ML-r²SCAN+U shifted to the HSE06 gap gives AuCs3F6 [C2/m, #12] a lowest photon energy with direct absorption coefficient α_dir ≥ 1 μm⁻¹ of 4.71 eV. ML-r²SCAN+rVV10 shifted to the HSE06 gap predicts that NaZnP [P63/mmc] has a lowest photon energy with direct absorption coefficient α_dir ≥ 1 μm⁻¹ of 1.86 eV. ML-r²SCAN shifted to the HSE06 gap gives AgB4O6Cl [C2] a lowest photon energy with direct absorption coefficient α_dir ≥ 1 μm⁻¹ of 6.15 eV. ML-r²SCAN shifted to the HSE06 gap gives BrCa2Cd2F9Ra [P3, #143] a lowest photon energy with direct absorption coefficient α_dir ≥ 1 μm⁻¹ of 5.16 eV. ML-r²SCAN+rVV10 shifted to the HSE06 gap gives HfO8S2 [P-3m1, #164] a lowest photon energy with direct absorption coefficient α_dir ≥ 1 μm⁻¹ of 6.42 eV. ML-r²SCAN+U shifted to the HSE06 gap predicts that BeO12P3SnTi [R3c, #161] has a lowest photon energy with direct absorption coefficient α_dir ≥ 1 μm⁻¹ of 3.22 eV. ML-r²SCAN+U shifted to the HSE06 gap predicts that CrMo3O14Ru [C2/c, #15] has a lowest photon energy with direct absorption coefficient α_dir ≥ 1 μm⁻¹ of 2.23 eV. ML-r²SCAN+U+rVV10 shifted to the HSE06 gap gives Cl4GeV [C2/m, #12] a lowest photon energy with direct absorption coefficient α_dir ≥ 1 μm⁻¹ of 3.27 eV. ML-r²SCAN+rVV10 shifted to the HSE06 gap predicts that AgSe8Y5 [C2/m, #12] has a lowest photon energy with direct absorption coefficient α_dir ≥ 1 μm⁻¹ of 2.51 eV. ML-r²SCAN shifted to the HSE06 gap predicts that Mg13Al2O16 [C2/m] has a lowest photon energy with direct absorption coefficient α_dir ≥ 1 μm⁻¹ of 6.71 eV. ML-r²SCAN shifted to the HSE06 gap predicts that B3Ba4BiO10 [P63mc, #186] has a lowest photon energy with direct absorption coefficient α_dir ≥ 1 μm⁻¹ of 4.67 eV. ML-r²SCAN+U shifted to the HSE06 gap gives NiO9Ru2Sr3 [P63/mmc, #194] a lowest photon energy with direct absorption coefficient α_dir ≥ 1 μm⁻¹ of 2.53 eV. ML-r²SCAN shifted to the HSE06 gap gives Cd3HfO8Rb6 [Fddd, #70] a lowest photon energy with direct absorption coefficient α_dir ≥ 1 μm⁻¹ of 3.19 eV. ML-r²SCAN shifted to the HSE06 gap predicts that MoO12Sm6 [R-3, #148] has a lowest photon energy with direct absorption coefficient α_dir ≥ 1 μm⁻¹ of 3.70 eV. ML-r²SCAN+rVV10 shifted to the HSE06 gap gives C12H15NO4Zr [P-1, #2] a lowest photon energy with direct absorption coefficient α_dir ≥ 1 μm⁻¹ of 4.27 eV. ML-r²SCAN+rVV10 shifted to the HSE06 gap predicts that BrFOOs [Imm2, #44] has a lowest photon energy with direct absorption coefficient α_dir ≥ 1 μm⁻¹ of 1.64 eV. ML-r²SCAN+rVV10 shifted to the HSE06 gap predicts that Hg3W8Se16 [P-3m1] has a lowest photon energy with direct absorption coefficient α_dir ≥ 1 μm⁻¹ of 1.47 eV. ML-r²SCAN shifted to the HSE06 gap predicts that F6GaNa2Pd [Pna21, #33] has a lowest photon energy with direct absorption coefficient α_dir ≥ 1 μm⁻¹ of 2.91 eV. ML-r²SCAN shifted to the HSE06 gap predicts that B9Ba3LuO18 [P63/m, #176] has a lowest photon energy with direct absorption coefficient α_dir ≥ 1 μm⁻¹ of 7.58 eV. ML-r²SCAN+rVV10 shifted to the HSE06 gap predicts that K4RbCl5 [R-3m] has a lowest photon energy with direct absorption coefficient α_dir ≥ 1 μm⁻¹ of 6.55 eV. ML-r²SCAN+rVV10 shifted to the HSE06 gap gives CuH12N4O4Si14 [P21/c, #14] a lowest photon energy with direct absorption coefficient α_dir ≥ 1 μm⁻¹ of 3.19 eV. ML-r²SCAN shifted to the HSE06 gap gives DyMnNa4Np2S8 [P1, #1] a lowest photon energy with direct absorption coefficient α_dir ≥ 1 μm⁻¹ of 2.03 eV. ML-r²SCAN shifted to the HSE06 gap predicts that C22H30NiS4 [P-1] has a lowest photon energy with direct absorption coefficient α_dir ≥ 1 μm⁻¹ of 3.14 eV. ML-r²SCAN shifted to the HSE06 gap gives Rb2H10SeS3O18 [P-1] a lowest photon energy with direct absorption coefficient α_dir ≥ 1 μm⁻¹ of 6.70 eV. ML-r²SCAN shifted to the HSE06 gap gives Ca2O3Sr [Imm2, #44] a lowest photon energy with direct absorption coefficient α_dir ≥ 1 μm⁻¹ of 5.05 eV. ML-r²SCAN shifted to the HSE06 gap predicts that CdCl6RbRh [Imma, #74] has a lowest photon energy with direct absorption coefficient α_dir ≥ 1 μm⁻¹ of 3.25 eV. ML-r²SCAN+rVV10 shifted to the HSE06 gap predicts that KO5Sb3 [P21/c, #14] has a lowest photon energy with direct absorption coefficient α_dir ≥ 1 μm⁻¹ of 4.00 eV. ML-r²SCAN+U shifted to the HSE06 gap predicts that I5ORb2U [I4mm, #107] has a lowest photon energy with direct absorption coefficient α_dir ≥ 1 μm⁻¹ of 2.65 eV. ML-r²SCAN+rVV10 shifted to the HSE06 gap predicts that Cl3InPb [Cm, #8] has a lowest photon energy with direct absorption coefficient α_dir ≥ 1 μm⁻¹ of 3.22 eV. ML-r²SCAN+rVV10 shifted to the HSE06 gap gives Ag2BaGeS5U [P21/m, #11] a lowest photon energy with direct absorption coefficient α_dir ≥ 1 μm⁻¹ of 2.01 eV. ML-r²SCAN+rVV10 shifted to the HSE06 gap predicts that C12H34Cl2N4O2P2Ni [P-1, #2] has a lowest photon energy with direct absorption coefficient α_dir ≥ 1 μm⁻¹ of 5.53 eV. ML-r²SCAN+rVV10 shifted to the HSE06 gap predicts that Se10H12ClNO3Mo [P-1] has a lowest photon energy with direct absorption coefficient α_dir ≥ 1 μm⁻¹ of 1.89 eV.